Calculated results with some random noise added

Calculations on the vacancy-Mg pair (Vac_Sr–Mg_Ti) in antiferrodistortive O3SrTi with approximate HSE06 (remark: sensitive to the host's soft mode; the perfect host can distort, which the reference lacks; the host may rearrange around Mg_Ti–v_Sr(0); the host may rearrange around Mg_Ti(0); the host may rearrange around v_Sr(0)) yield a complex binding energy ((Mg_Ti-Vac_Sr)^{0} formed from Mg_Ti^{0} + Vac_Sr^{0}, isolated defects minus complex) of 0.59 eV. Calculations on Al on Si's site next to B on Si's site in diamond cubic Si (space group Fd-3m) with approximate HSE06 (remark: Al_Si–B_Si(0) may not be converged) yield a complex binding energy ((Al_Si-B_Si)^{0} formed from Al_Si^{-} + B_Si^{-} + 2 h⁺, isolated defects minus complex) of 0.47 eV. With approximate HSE06, we obtain for the P-Ge pair (P_Si–Ge_Si) in quartz (O2Si) (space group P3_221) a complex binding energy (neutral defects, isolated defects minus complex) of 0.84 eV. Calculations on the Sn-Al pair (Sn_Ga–Al_Ga) in alpha-GaN with approximate HSE06 yield a complex binding energy (neutral defects, isolated defects minus complex) of -0.25 eV. Calculations on the vacancy-Si pair (Vac_Hf–Si_Hf) in o-HfO2 (space group Pca2_1) with approximate HSE06 (remark: the host may rearrange around Si_Hf–v_Hf(-2); v_Hf can rearrange into a lower defect) yield a complex binding energy ((Si_Hf-Vac_Hf)^{2-} formed from Si_Hf^{0} + Vac_Hf^{2-}, isolated defects minus complex) of 1.33 eV. Calculations on Ge migration by the interstitial mechanism in HfZrO4 (space group Pc) (ordered ferroelectric, charge +4) with approximate r2SCAN yield an Em along [1 0 0] of 2.47 eV. With approximate HSE06, we obtain for interstitial Ti diffusion in CSi (space group F-43m) (3C, +4 charge state) a migration barrier for 3D diffusion of 3.93 eV. Calculations on the Sc-B pair (Sc_Al–B_Al) in wurtzite AlN (space group P6_3mc) with approximate HSE06 yield a complex binding energy (EF at midgap, isolated defects minus complex) of 0.32 eV. With approximate HSE06, we obtain for the N-Li pair (N_O–Li_Ga) in monoclinic Ga2O3 an E(+/0) - E_VBM of 1.98 eV. Calculations on the N-N pair (N_O–N_O) in hafnon (HfO4Si) with approximate HSE06 yield an E(2+/+) - E_VBM of 2.43 eV. Calculations on vacancy-assisted diffusion of substitutional Fe on In sites in InP (space group F-43m) (zinc-blende, -3 charge state, unpaired electrons: 5) with approximate r2SCAN yield a migration barrier for 3D diffusion of 1.55 eV. Calculations on the Si-C pair (Si_B–C_B) in c-BN with approximate HSE06 yield an E(2+/0) - E_VBM of 3.58 eV. With approximate HSE06, we obtain for N on O's site next to Zr on Al's site in alpha-Al2O3 (space group R-3c) (remark: N_O–Zr_Al(+4) may not be converged; the host may rearrange around N_O–Zr_Al(+4)) a complex binding energy ((N_O-Zr_Al)^{4+} formed from N_O^{3+} + Zr_Al^{+}, isolated defects minus complex) of -0.62 eV. Calculations on the vacancy-O pair (Vac_F–O_F) in CaF2 (space group Fm-3m) with approximate HSE06 (remark: the host may rearrange around O_F–v_F(+2)) yield an E(2+/+) - E_VBM of 1.59 eV.